Machine-learning estimates, not calculations

* Fm-3m Pd(100) on Fd-3m C(110): ML-r²SCAN+rVV10 (remark: this method failed a lab check: work of separation) ideal work of separation 4.25 J/m²
* I4/mcm Pt3Ge(101) on Fm-3m Pd(110): ML-r²SCAN+rVV10 ideal work of separation 3.38 J/m²
* tetragonal Ca4Bi2O (001)/tetragonal BaTe2 (112) interface: ML-r²SCAN+rVV10 ideal work of separation 0.48 J/m²
* monoclinic Nb2Se3 (10-1)/orthorhombic CaCl2 (010) interface: ML-r²SCAN+rVV10 (remark: this method failed a lab check: work of separation) ideal work of separation 0.23 J/m²
* AgMg(110) on Mo-ended Mo2B(001) (CuAl2 structure): ML-r²SCAN+rVV10 (remark: this method has passed no lab check, and failed one on pairs that react) ideal work of separation 3 J/m²
* Pm-3m FeRh(111) on P63/mmc Na3As(0001): ML-r²SCAN+rVV10 (remark: this method failed a lab check: work of separation) ideal work of separation 1.55 J/m²
* hexagonal PtSn (10-11)/tetragonal ScVO4 (100) interface: ML-r²SCAN+rVV10 (remark: this method failed a lab check: work of separation) ideal work of separation 0.66 J/m²
* R-3m CaCN2(01-12) on I41/amd HfSiO4(101): ML-r²SCAN+rVV10 ideal work of separation 1.56 J/m²
* P213 CoSi(111) on P-31m SrSb2O6(11-20): ML-r²SCAN+rVV10 (remark: this method failed a lab check: work of separation) ideal work of separation 2.4 J/m²
* cubic RuAl (100)/cubic ScN (100) interface: ML-r²SCAN+rVV10 (remark: this method failed a lab check: work of separation) ideal work of separation 2.82 J/m²
* cubic Ca (110)/cubic AlP (100) interface: ML-r²SCAN+rVV10 (remark: this method failed a lab check: work of separation) ideal work of separation 2.25 J/m²
* hexagonal BaAg5 (0001)/cubic YAg (111) interface: ML-r²SCAN+rVV10 ideal work of separation 2.27 J/m²